formula & symmetry & theory & energy of zero-point lattice vibrations [meV atom⁻¹] \\
\hline
Ca10(O2)(SiO4)6 & P-3 & ML-DFT (r2SCAN) & 78 \\
ZnTe₃ & #11 & ML-r2SCAN+rVV10 & 19.0 \\
Zr₁₆Ti₄Fe₁₅Mo₅ & #123 & ML-DFT (r2SCAN) & 31.9 \\
La(CN2)F & P21/m & ML-DFT (r2SCAN) & 88 \\
SrNbSbO₆ & #163 & ML-DFT (r2SCAN) & 67.3 \\
Y₂Cr₃O₁₂ & #21 & ML-r2SCAN+rVV10 & 76 \\
KSm₂Ag₃Se₅ & #63 & ML-r2SCAN+rVV10 & 20.6 \\
Ce2Si4CN6 & R3 & ML-DFT (r2SCAN) & 93 \\
SrBr₂ & #61 & ML-r2SCAN+rVV10 & 18.1 \\
Na₂SeO₃ & #147 & ML-DFT (r2SCAN) & 55.5 \\
AuMgF₆ & #2 & ML-DFT (r2SCAN) & 53.3 \\
YbClF & #147 & ML-r2SCAN+rVV10 & 33.7 \\
SrIrP & #198 & ML-DFT (r2SCAN) & 34.5 \\
Hg₂BeTe₃ & #9 & ML-r2SCAN+rVV10 & 26.4 \\
TiZn₂ & #227 & ML-DFT (r2SCAN) & 31.9 \\
CuP₂O₇ & #11 & ML-r2SCAN+U & 91 \\